Estimates, from a fitted model

ML-estimated band gap energy [eV]
SmMg3P3, 1.2
RbZn0.96Cd0.04Sb, 1.0
Sb0.6Ge0.4, 0.40
CrY2CoSe6, 0.51
CaBi2MnO6, 1.5
NaInS1.1Se0.9, 2.6
Sr2Ag8IrO8, 1.1
As3(PO4)2, 4.8
SrAgH3, 2.1
In0.53Ga0.37Al0.1As0.96P0.04, 1.0
Sn2BiSe2Br3, 1.6
Rb2CdSi0.9Sn0.1Se4, 2.6
BaMgNi4O6, 2.5
SrNaB5O9, 4.9
Eu2CdSb2, 0.56
Li0.25Na0.75NiPO4, 4.7